# Predictions of a model fitted to DFT for possibly hypothetical materials

Compound  Functional  ρ [g/cm^3]
amorphous Si9Sb13Se42S36  an ML model of a learned potential  3.52
amorphous 69.5SiO2-22Al2O3-8.5MgO (mol%)  an ML model of a learned potential  2.42
amorphous Sr58Si28La14 oxynitride with 39% N  an ML model of a learned potential  4.35
a-As28Sb72  an ML model of a learned potential  5.72